Machine-learning estimates, not calculations

| crystal | symmetry | system | method | remark | result |
|---|---|---|---|---|---|
| HfZrO4 | Pc | W_Zr substitutional defect as a nearest neighbour of the Al-on-Hf substitution, an ordered alloy | ML-predicted HSE06 | shallow levels aren't counted | transition level above valence band (-1/-2) 4.92 eV |
| wurtzite GaN | P63mc | one Cr atom in an interstitial position next to a single Be interstitial | surrogate HSE06 | shallow levels aren't counted | +2/+1 ionization level above the VBM 2.96 eV |
| low quartz (SiO2) | - | Zn_Si-Na_i pair | ML-HSE06 | shallow levels aren't counted | energy of the +1/0 transition above the valence band top 0.77 eV |
| monoclinic ZrO2 | - | nearest-neighbor pair of cadmium on the zirconium site and a Be_Zr substitution | surrogate HSE06 | shallow levels aren't counted | 0/-1 level, VBM-referenced 1.21 eV |
| 4H-SiC | - | P at a site normally held by Si in the first coordination shell of S on the Si sublattice | ML-HSE06 | shallow levels aren't counted | energy of the +3/+2 transition above the valence band top 1.23 eV |
| rutile GeO2 | P42/mnm | nearest-neighbor pair of a S atom occupying an O site and a Mg_Ge substitution | surrogate HSE06 | shallow levels aren't counted | transition level above valence band (+4/+2) 1.12 eV |
| cuprite (Cu2O) | - | Cl interstitial as a nearest neighbour of one Cr atom in an interstitial position | estimated HSE06 | shallow levels aren't counted | (+1/0) level measured from the valence band maximum 1.12 eV |
| bulk hexagonal BN | - | substitutional Fe on the B site next to a single B vacancy | estimated HSE06 | shallow levels aren't counted | ε(0/-1) above the valence band maximum 2.2 eV |